## orthorhombic ZrNiAl₄ [Cmcm, No. 63]
ML-r2SCAN results
volume-normalized absorption cross section of a small nanosphere in water (700–1350 nm): 4.11 μm²/μm³

## orthorhombic Ag₆Au₅Al [Immm, No. 71]
ML-r2SCAN results
volume-normalized absorption cross section of a small nanosphere in water (700–1350 nm): 1.15 μm²/μm³